Machine-learning estimates, not calculations

{"compound": "P4/mmm NbIr(101) on R-3m PtCoO2(0001)", "method": "estimated r²SCAN+rVV10", "work per unit area to separate the interface into two free surfaces [J/m²]": 6.71}
{"compound": "film of P-6m2 MoP(10-11) on R-3m PdCoO2(0001)", "method": "estimated r²SCAN+rVV10", "work per unit area to separate the interface into two free surfaces [J/m²]": 4.73}
{"compound": "film of R-3m Ge4As2Te7(0001) on Fm-3m CsF(100)", "method": "estimated r²SCAN+rVV10", "work per unit area to separate the interface into two free surfaces [J/m²]": 0.2}
{"compound": "film of I4/mcm W2B(211) on R-3m NaYS2(10-14)", "method": "estimated r²SCAN+rVV10", "remark": "this method failed a lab check: work of separation", "work per unit area to separate the interface into two free surfaces [J/m²]": 1.62}
{"compound": "film of I4/mcm TiSb2(110) on Fd-3m ScNi2(111)", "method": "estimated r²SCAN+rVV10", "work per unit area to separate the interface into two free surfaces [J/m²]": 3.01}
{"compound": "film of I4/mcm Ta2Ni(211) on I4/mcm Ni2B(101)", "method": "estimated r²SCAN+rVV10", "work per unit area to separate the interface into two free surfaces [J/m²]": 5.07}
{"compound": "film of Fm-3m ScAs(100) on P212121 BeO2H2(011)", "method": "estimated r²SCAN+rVV10", "remark": "this method failed a lab check: work of separation", "work per unit area to separate the interface into two free surfaces [J/m²]": 0.64}
{"compound": "film of Fd-3m PrMg2(110) on Fm-3m InTe(110)", "method": "estimated r²SCAN+rVV10", "work per unit area to separate the interface into two free surfaces [J/m²]": 1.99}
{"compound": "Fm-3m PrH2(111) on I4/mcm CsN3(110)", "method": "estimated r²SCAN+rVV10", "remark": "this method failed a lab check: work of separation", "work per unit area to separate the interface into two free surfaces [J/m²]": 0.07}
{"compound": "film of P-6m2 NbN(10-11) on I-42d AgGaTe2(101)", "method": "estimated r²SCAN+rVV10", "remark": "this method failed a lab check: work of separation", "work per unit area to separate the interface into two free surfaces [J/m²]": 2.02}
{"compound": "interface between Pd(111) and N-terminated tungsten carbide-type TaN(10−12)", "method": "estimated r²SCAN+rVV10", "remark": "this method has passed no lab check, and failed one on pairs that react", "reversible work per unit area to separate the interface into two free surfaces [J/m²]": 2.41}
{"compound": "film of R-3m PtCoO2(11-20) on P-6m2 TaN(10-10)", "method": "estimated r²SCAN+rVV10", "work per unit area to separate the interface into two free surfaces [J/m²]": 1.95}
{"compound": "Na(110) on ZrSi(210) (FeB structure)", "method": "estimated r²SCAN+rVV10", "remark": "this method has passed no lab check, and failed one on pairs that react", "reversible work per unit area to separate the interface into two free surfaces [J/m²]": 1.06}
{"compound": "film of P63mc AlN(0001)B on P-3m1 SnS2(0001)", "method": "estimated r²SCAN+rVV10", "work per unit area to separate the interface into two free surfaces [J/m²]": 1.59}
{"compound": "film of P63/mmc Zr2InN(10-10) on I41/amd ThSiO4(110)", "method": "estimated r²SCAN+rVV10", "remark": "this method failed a lab check: work of separation", "work per unit area to separate the interface into two free surfaces [J/m²]": 1.02}
{"compound": "interface between Cd(0001) and C49-type TiSi2(001)", "method": "estimated r²SCAN+rVV10", "remark": "this method has passed no lab check, and failed one on pairs that react", "reversible work per unit area to separate the interface into two free surfaces [J/m²]": 1.29}
{"compound": "Pm-3m TlCl(100) on Pm-3m Rb3AuO(110)", "method": "estimated r²SCAN+rVV10", "work per unit area to separate the interface into two free surfaces [J/m²]": 0.61}
{"compound": "film of Fm-3m ScSb(100) on Fm-3m Al(100)", "method": "estimated r²SCAN+rVV10", "work per unit area to separate the interface into two free surfaces [J/m²]": 1.19}
{"compound": "Pm-3m VTc(100) on I-4 ZnAl2Se4(001)", "method": "estimated r²SCAN+rVV10", "remark": "this method failed a lab check: work of separation", "work per unit area to separate the interface into two free surfaces [J/m²]": 2.25}
{"compound": "film of Fm-3m LaMg3(111) on P63/mmc Ti3AlC2(0001)", "method": "estimated r²SCAN+rVV10", "work per unit area to separate the interface into two free surfaces [J/m²]": 2.62}
{"compound": "film of Cmcm BaPd(010) on I-42d CdSnAs2(110)", "method": "estimated r²SCAN+rVV10", "remark": "this method failed a lab check: work of separation", "work per unit area to separate the interface into two free surfaces [J/m²]": 1.19}
{"compound": "P63/mmc V2AlC(0001) on P2/c Lu2WO6(001)", "method": "estimated r²SCAN+rVV10", "remark": "this method failed a lab check: work of separation", "work per unit area to separate the interface into two free surfaces [J/m²]": 3.15}
{"compound": "film of I4/mmm Mn2Au(001) on Pnma YCrO3(100)", "method": "estimated r²SCAN+rVV10", "remark": "this method failed a lab check: work of separation", "work per unit area to separate the interface into two free surfaces [J/m²]": 2.07}
{"compound": "film of P42/mnm MoO2(101) on Cm AlGa3N4(010) [wurtzite (11-20)]", "method": "estimated r²SCAN+rVV10", "remark": "this method failed a lab check: work of separation", "work per unit area to separate the interface into two free surfaces [J/m²]": 2.71}